Estimates, from a fitted model

Per our discussion, Li15O19 has an ML-estimated band gap of 2.91 eV.
Per our discussion, Nb2GeO7 has an ML-estimated band gap of 4.40 eV.
Per our discussion, FeTa2V2O10.99S0.01 has an ML-estimated band gap of 1.76 eV.
Per our discussion, CdAg2SnSe4 has an ML-estimated band gap of 0.80 eV.
Per our discussion, Bi2S2.1Se0.9 has an ML-estimated band gap of 0.19 eV.
Per our discussion, InCuSe0.62S1.38 has an ML-estimated band gap of 1.37 eV.
Per our discussion, Zn1.16Cu1.72Sn0.99Se3.6S0.4 has an ML-estimated band gap of 0.89 eV.
Per our discussion, Sr1.9Ca0.1NiMoO6 has an ML-estimated band gap of 1.97 eV.
Per our discussion, NiBS [No. 29] has an ML-estimated band gap of 1.17 eV.
Per our discussion, Na2ZrN2 [No. 164] has an ML-estimated band gap of 1.96 eV.
Per our discussion, In0.66Ga0.34P has an ML-estimated band gap of 2.30 eV.
Per our discussion, KCsSe [No. 62] has an ML-estimated band gap of 3.18 eV.
Per our discussion, NaAsSe1.84S0.16O7 has an ML-estimated band gap of 4.28 eV.
Per our discussion, Li2Zn3S4 has an ML-estimated band gap of 3.53 eV.
Per our discussion, Ga0.796In0.204As0.21Sb0.79 [No. 216] has an ML-estimated band gap of 0.72 eV.
Per our discussion, Sr2CuSe2Br2 has an ML-estimated band gap of 1.15 eV.